La5CeTaN8 in Immm, Ce vacancy, in the growth that favours it most; ML-r²SCAN with HSE06 band edges (remark: further charges may be stable); formation energy with Fermi level in mid gap: 4.63 eV
AgGaS₂ in P4₂/mbc, #135, S vacancy (VS), in the growth environment that most promotes this defect; ML-r²SCAN with HSE06 band edges (remark: further charges may be stable); formation energy with Fermi level in mid gap: 1.52 eV
chalcopyrite ZnSiSb₂, Si vacancy (VSi), in the growth environment that most promotes this defect; ML-r²SCAN with HSE06 band edges (remark: further charges may be stable); formation energy with Fermi level in mid gap: 1.27 eV
Bi₂Pb₃O₉ in P6₃/m, #176, Bi self-interstitial (Biᵢ), in the growth environment that most promotes this defect; ML-r²SCAN with HSE06 band edges (remark: further charges may be stable); formation energy with Fermi level in mid gap: 1.40 eV
AlGaSbN in P2₁2₁2₁, #19, Mg on the Ga site (MgGa), in the growth environment that most promotes this defect; ML-r²SCAN with HSE06 band edges (remark: further charges may be stable); formation energy with Fermi level in mid gap: 0.91 eV
BaCuSeF in P4/nmm, #129, Hf on the Cu site (HfCu), in the growth environment that most promotes this defect; ML-r²SCAN with HSE06 band edges (remark: further charges may be stable); formation energy with Fermi level in mid gap: 4.96 eV
LiAuO₂ in I4̄2d, #122, N on the O site (NO), in the growth environment that most promotes this defect; ML-r²SCAN with HSE06 band edges (remark: further charges may be stable); formation energy with Fermi level in mid gap: 3.73 eV
LaAg₅F₈ in I4̄m2, #119, Se on the F site (SeF); an ML model of the study of a defect (r²SCAN, against HSE06's band edges) (remark: further charges may be stable); defect's formation energy in mid-gap, under the growth that favours it: 2.18 eV
SrHf(BO₃)₂ in R3̄c, #167, O self-interstitial (Oᵢ), in the growth environment that most promotes this defect; ML-r²SCAN with HSE06 band edges (remark: further charges may be stable); formation energy with Fermi level in mid gap: 0.88 eV
Sn3GeO8 in Immm, interstitial H; an ML model of the study of a defect (r²SCAN, against HSE06's band edges) (remark: further charges may be stable); defect's formation energy in mid-gap, under the growth that favours it: -0.49 eV
ordered ZnTe₀.₅Se₀.₅ in Cm, #8, Dy on the Zn site (DyZn), in the growth environment that most promotes this defect; ML-r²SCAN+rVV10 with HSE06 band edges (remark: further charges may be stable); formation energy with Fermi level in mid gap: 1.40 eV
LiInTe₂ in I4/mcm, #140, Te vacancy (VTe); an ML model of the study of a defect (r²SCAN+rVV10, against HSE06's band edges) (remark: further charges may be stable); defect's formation energy in mid-gap, under the growth that favours it: 1.42 eV
ordered Ga₀.₁₂₅Al₀.₈₇₅N in Cm, #8, P on the N site (PN), in the growth environment that most promotes this defect; ML-r²SCAN with HSE06 band edges (remark: further charges may be stable); formation energy with Fermi level in mid gap: 3.26 eV
CaIr₂P₂ in P3₂21, #154, O on the P site (OP), in the growth environment that most promotes this defect; ML-r²SCAN with HSE06 band edges (remark: further charges may be stable); formation energy with Fermi level in mid gap: 3.14 eV
BeSiAs2 in P-4m2, interstitial H; an ML model of the study of a defect (r²SCAN, against HSE06's band edges) (remark: further charges may be stable); defect's formation energy in mid-gap, under the growth that favours it: 2.06 eV
Be₂Cd₃TeSe₄ in I4̄m2, #119, N on the Te site (NTe); an ML model of the study of a defect (r²SCAN+rVV10, against HSE06's band edges) (remark: further charges may be stable); defect's formation energy in mid-gap, under the growth that favours it: 2.31 eV